Surrogate-model predictions

[estimated r2SCAN+rVV10] rhombohedral KLuS2(10-14)/cubic GaP(110) interface: work of separation = 0.64 J/m²